Surrogate-model predictions for known or invented materials (not simulated directly).

ML-r²SCAN+rVV10 run on two-layer RbZr2O4(OH) (remark: this method failed a lab check) finished: W_sep = 0.441 J m⁻²
ML-r2SCAN run on Y2Ni4CuSi3 in P-4m2 finished: unscreened plasma frequency = 4.37 eV
ML-GW (G0W0 from r²SCAN) run on CrCdIn31P34 in Cmm2, no. 35 finished: estimated bandgap energy = 0.71 eV
ML-r2SCAN run on Rb2TeCl4 in P4/mmm, (111) surface finished: IP = 5.24 eV
ML-r²SCAN+rVV10 run on amorphous 83.5Ta2O5-16.5BaO (mol%) (remark: a learned potential made the glass) finished: ΔE_form = -3.08 eV per atom
ML-r2SCAN run on AgTeSe2 in I4mm, no. 107 finished: modulus of rigidity (G) = 17.5 GPa
ML-r2SCAN run on Th3SbN3 in R3m, no. 160 finished: modulus of rigidity (G) = 50 GPa
ML-PBEsol run on CaHfSc2Fe3Ge3 in Pm, no. 6 finished: intrinsic resistivity at 300 K = 117 μΩ cm
ML-r²SCAN with HSE06 band edges run on Ba6SnNb4O18 in R-3m, no. 166, niobium on the tin site (Nb(Sn)) (remark: further charges may be stable) finished: charge-state transition level (0/+1) referenced to the VBM = 3.83 eV
ML-r2SCAN run on amorphous Y74B16Bi10 (remark: a learned potential made the glass) finished: ΔE_form = -0.15 eV per atom
ML-r2SCAN run on amorphous 47.5Al2O3-36.1SiO2-10.7Y2O3-5.7B2O3 (mol%) (remark: a learned potential made the glass) finished: static relative permittivity = 8.1
ML-r2SCAN run on Rh3Zr in Pm-3m finished: estimated bandgap energy = 0.00 eV
an ML model of a dielectric-dependent hybrid + SOC run on SrZr0.5Ti0.5O3/PbZrO3 heterojunction, strained to KTaO3 (001) (remark: this method failed a lab check) finished: Ev(SrZr0.5Ti0.5O3) - Ev(PbZrO3) = -1.02 eV
ML-r²SCAN+rVV10 with HSE06 band edges run on MgHgZn2Se4 in I-42m, no. 121, magnesium-site lithium (Li(Mg)), in the growth that favours it most (remark: further charges may be stable) finished: formation energy with the Fermi level at midgap = 0.16 eV
ML-r2SCAN run on YIr2Bi2 in Pmmn, no. 59 finished: unscreened plasma frequency = 3.53 eV
ML-PBEsol run on V4Zn9Pt7 in P4/mmm finished: modulus of rigidity (G) = 75 GPa